# Surrogate-model predictions

crystal & space group & case & functional & remark & transition level ε(+1/0) measured from the VBM [eV] \\
\hline
C$_{30}$H$_{28}$N$_{4}$ & P$\bar{1}$ & $\mathrm{v_{N}}$ defect & ML-r2SCAN with HSE06 band edges & further charges may be stable & 0.38 \\
Ga$_{4}$O$_{7}$Sn & Cmc2$_{1}$ & $\mathrm{Ga_{Sn}}$ defect & ML-HSE & further charges may be stable & 2.24 \\
Zn2V2O7 & C2/c & Cl on O's site & ML-r2SCAN with HSE06 band edges & further charges may be stable & 2.50 \\
barium hexafluoroantimonate (BaSb$_{2}$F$_{12}$) & P$\bar{1}$ & $\mathrm{O_{F}}$ defect & ML-HSE & further charges may be stable & 1.59 \\
lithium carbodiimide (Li$_{2}$CN$_{2}$) & I4/mmm & $\mathrm{Ni_{Li}}$ defect & ML-r2SCAN with HSE06 band edges & further charges may be stable & 2.28 \\
Mg$_{2}$SSe$_{2}$Zn & Cmc2$_{1}$ & $\mathrm{Al_{Zn}}$ defect & ML-HSE & further charges may be stable & 3.50 \\
HfN$_{2}$Sr & R$\bar{3}$m & $\mathrm{S_{N}}$ defect & ML-r2SCAN with HSE06 band edges & further charges may be stable & 1.19 \\
BrO$_{4}$Y$_{3}$ & Cmcm & $\mathrm{Se_{Br}}$ defect & ML-r2SCAN with HSE06 band edges & further charges may be stable & 0.73 \\
Ba$_{3}$HfO$_{6}$Zn & R$\bar{3}$c & $\mathrm{N_{O}}$ defect & ML-r2SCAN with HSE06 band edges & further charges may be stable & 1.17 \\
NS$_{2}$TeY$_{3}$ & C2/m & $\mathrm{Fe_{Y}}$ defect & ML-r2SCAN with HSE06 band edges & further charges may be stable & 0.26 \\
F$_{6}$In$_{3}$Sc & I4/m & $\mathrm{v_{F}}$ defect & ML-r2SCAN with HSE06 band edges & further charges may be stable & 1.83 \\
RbAc(SO4)2 & P-1 & O vacancy & ML-r2SCAN with HSE06 band edges & further charges may be stable & 1.89 \\
aluminium niobate (AlNbO$_{4}$) & C2/m & $\mathrm{v_{O}}$ defect & ML-r2SCAN with HSE06 band edges & further charges may be stable & 4.19 \\
yttrium(III) oxide (Y$_{2}$O$_{3}$) & C2/m & $\mathrm{v_{O}}$ defect & ML-r2SCAN with HSE06 band edges & further charges may be stable & 4.35 \\
CdPSb & C2 & $\mathrm{S_{P}}$ defect & ML-HSE & further charges may be stable & 0.71 \\
Ba$_{2}$C$_{2}$O$_{7}$Sn$_{2}$ & Pnna & $\mathrm{Cl_{O}}$ defect & ML-r2SCAN with HSE06 band edges & further charges may be stable & 1.78 \\
Pd$_{3}$Rb$_{2}$S$_{4}$ & Fddd & $\mathrm{Pd_{i}}$ defect & ML-r2SCAN+rVV10 with HSE06 band edges & further charges may be stable & 0.49 \\
GdHfKO$_{4}$ & Pnma & $\mathrm{v_{O}}$ defect & ML-HSE & further charges may be stable & 4.15 \\
Li4BiRhO6 & C2 & C on O's site & ML-HSE & further charges may be stable & 1.38 \\
Bi$_{4}$Cu$_{3}$La$_{3}$ & I$\bar{4}$3d & $\mathrm{Ti_{Cu}}$ defect & ML-HSE & further charges may be stable & 0.36 \\
Bi$_{2}$BrO$_{4}$Tb & P4/mmm & $\mathrm{H_{i}}$ defect & ML-HSE & further charges may be stable; 4f levels left out & 2.31 \\
As$_{4}$Fe & C222$_{1}$ & $\mathrm{Se_{As}}$ defect & ML-r2SCAN with HSE06 band edges & further charges may be stable & 1.35 \\
bismuth orthovanadate (BiVO$_{4}$) & I4$_{1}$/amd & $\mathrm{F_{O}}$ defect & ML-r2SCAN with HSE06 band edges & further charges may be stable & 2.69 \\
Ba$_{3}$Sb$_{2}$Se$_{7}$ & C2/c & $\mathrm{F_{Se}}$ defect & ML-r2SCAN+rVV10 with HSE06 band edges & further charges may be stable & 1.03 \\
GeLa$_{3}$PSe$_{7}$ & P6$_{3}$ & $\mathrm{P_{La}}$ defect & ML-HSE & further charges may be stable & 0.25 \\
InSe & C2/m & Br on Se's site & ML-HSE & further charges may be stable & 1.60 \\
AgCd2InSe4 & I-42m & Sn on In's site & ML-r2SCAN+rVV10 with HSE06 band edges & further charges may be stable & 1.19 \\
Y4TmAl5O16 & I-4 & O vacancy & ML-r2SCAN with HSE06 band edges & further charges may be stable; 4f levels left out & 1.45 \\
nickel metasilicate (NiSiO$_{3}$) & Cmcm & $\mathrm{O_{i}}$ defect & ML-HSE & further charges may be stable & 0.79 \\
As$_{2}$CsPTh$_{2}$ & P$\bar{3}$m1 & $\mathrm{P_{i}}$ defect & ML-HSE & further charges may be stable & 0.67 \\
cubic scandium trifluoride & - & $\mathrm{Be_{Sc}}$ defect & ML-r2SCAN with HSE06 band edges & further charges may be stable & 1.51 \\
ErNaO$_{2}$ & C2/c & $\mathrm{Cr_{Er}}$ defect & ML-HSE & further charges may be stable; 4f levels left out & 1.33 \\